Machine-learning estimates, not calculations

We ran ML-estimated r²SCAN+rVV10 on Mo2N(101) grown on As2O5(100) (remark: this method failed a lab check: work of separation) and found that its ideal work of separation (W_sep) is 4.21 J/m². When Pd2B(110) grown on Ta2GaC(0001) is calculated with ML-estimated r²SCAN+rVV10, the ideal work of separation (W_sep) is 4.01 J/m². We ran ML-estimated r²SCAN+rVV10 on CoPt(001) grown on FeP2(001) (remark: this method failed a lab check: work of separation) and found that its ideal work of separation (W_sep) is 3.82 J/m². We ran ML-estimated r²SCAN+rVV10 on Fm-3m ThP(100) on I-42d AgAlSe2(101) (remark: this method failed a lab check: work of separation) and found that its ideal work of separation (W_sep) is 1.01 J/m². We ran ML-estimated r²SCAN+rVV10 on SrTl(100) grown on LaOBr(001) (remark: this method failed a lab check: work of separation) and found that its ideal work of separation (W_sep) is 0.6 J/m². When ScB2(11-20) grown on Cu6Sn5(001) is calculated with ML-estimated r²SCAN+rVV10, the ideal work of separation (W_sep) is 3.06 J/m². When HfIr3(110) grown on CuAu3(100) is calculated with ML-estimated r²SCAN+rVV10, the ideal work of separation (W_sep) is 4 J/m². When P-6m2 MoP(10-10) on I4/mmm Y2BiO2(101) is calculated with ML-estimated r²SCAN+rVV10, the ideal work of separation (W_sep) is 1.32 J/m². We ran ML-estimated r²SCAN+rVV10 on Cmcm CaTi2O4(001) on Fm-3m Pb(111) and found that its ideal work of separation (W_sep) is 1.06 J/m². When PmPo(100) grown on NbAs(101) is calculated with ML-estimated r²SCAN+rVV10, the ideal work of separation (W_sep) is 1.64 J/m². When Fm-3m Ir(100) on P63/mmc CuS(0001) is calculated with ML-estimated r²SCAN+rVV10, the ideal work of separation (W_sep) is 2.53 J/m². When Pb(111) grown on LiCl(100) is calculated with ML-estimated r²SCAN+rVV10 (remark: this method failed a lab check: work of separation), the ideal work of separation (W_sep) is 0.28 J/m². When P-3m1 CaZn2P2(0001) on R-3m TlErS2(0001) is calculated with ML-estimated r²SCAN+rVV10, the ideal work of separation (W_sep) is 0.33 J/m². When Ag2O(110) grown on KNbO3(010) is calculated with ML-estimated r²SCAN+rVV10, the ideal work of separation (W_sep) is 0.82 J/m². We ran ML-estimated r²SCAN+rVV10 on I4/mmm In(101) on P63/mmc C(0001) and found that its ideal work of separation (W_sep) is 0.3 J/m². We ran ML-estimated r²SCAN+rVV10 on Im-3m Fe(110) on P4mm BaTiO3(100) (remark: this method failed a lab check: work of separation) and found that its ideal work of separation (W_sep) is 2.13 J/m². When KF(100) grown on PbSe(100) is calculated with ML-estimated r²SCAN+rVV10, the ideal work of separation (W_sep) is 0.26 J/m². When P63mc MoN(10-10) on P63/mmc Tc(0001) is calculated with ML-estimated r²SCAN+rVV10, the ideal work of separation (W_sep) is 4.14 J/m². We ran ML-estimated r²SCAN+rVV10 on Rh(111) grown on Cu15Si4(100) and found that its ideal work of separation (W_sep) is 3.93 J/m². When Pm-3m PdCu3(100) on Pm-3m HoTl(110) is calculated with ML-estimated r²SCAN+rVV10, the ideal work of separation (W_sep) is 2.99 J/m². When Ca(001) on LaInO3(010) (orthorhombic perovskite structure) is calculated with ML-estimated r²SCAN+rVV10 (remark: this method failed a lab check: a work of adhesion's change between two substrates), the separation work is 3.39 J/m². We ran ML-estimated r²SCAN+rVV10 on HfGe2(021) grown on In6S7(100) (remark: this method failed a lab check: work of separation) and found that its ideal work of separation (W_sep) is 1.42 J/m². We ran ML-estimated r²SCAN+rVV10 on ThTe(111) grown on Ca(110) and found that its ideal work of separation (W_sep) is 1.24 J/m². We ran ML-estimated r²SCAN+rVV10 on Fe3O4(110) grown on Cu2SiS3(010) (remark: this method failed a lab check: work of separation) and found that its ideal work of separation (W_sep) is 0.89 J/m².